Estimated by a model fitted to DFT

an orthorhombic CoGe₂(110)/fcc Ag(100) stack was studied in ML-estimated r²SCAN+rVV10, where its work of separation equals 2.13 J/m². a tetragonal KAlF₄(001)/HfO₂(010) [Pbca] stack was studied in ML-estimated r²SCAN+rVV10, where its work of separation equals 0.32 J/m². Within ML-estimated r²SCAN+rVV10, sinoite-structured Si₂N₂O(010) covered by Zn(0001) (remark: this method failed its lab check) is found to have a work of separation of 1.19 J/m². Within ML-estimated r²SCAN+rVV10, an orthorhombic TiSi(001)/β-Lu₂Si₂O₇(010) stack (remark: this method failed a lab check: work of separation) is found to have a work of separation of 1.44 J/m².